Estimated by a model fitted to DFT

quartz (SiO2) [P3221, #154], C-Si pair (C_O–Si_i)
functional: ML-estimated hybrid DFT (HSE06)
pairing energy ((C_O–Si_i)••• formed from C_O• + Si_i••, energy released on pairing): 1.57 eV

cubic Sc2O3 [Ia-3, #206], vacancy-Cr pair (Va_Sc–Cr_i)
functional: surrogate hybrid DFT (HSE06)
pairing energy ((Va_Sc–Cr_i)′′′ formed from Va_Sc′′′ + Cr_i×, energy released on pairing): 1.26 eV

C [Fd-3m, #227], H-Li pair (H_i–Li_i)
functional: ML-hybrid DFT (HSE06)
pairing energy (EF = Ev + Eg/2, energy released on pairing): 1.81 eV

ZnO, Pd hopping between interstitial positions, q=+2
functional: ML-predicted hybrid DFT (HSE06)
migration barrier: 1.04 eV